crystal, symmetry, method, result
Sr₆Lu₄Zr₁₅Pd₅, "Pm, no. 6", ML-r2SCAN meta-GGA, imaginary dielectric function ε2 (interband only) at 0.75 eV 45.4
Sc2Hg4Zn, P4/mmm, ML-r2SCAN meta-GGA, 450 nm reflectance 51.9 %
TcPd₃, "P4₂/mnm, no. 136", ML-r2SCAN meta-GGA, phonon cut-off frequency ν_max 236 cm⁻¹
Hf₂MnNiPtAu₁₀, "P31m, no. 157", ML-r2SCAN meta-GGA, transport spin polarization Pt 5 %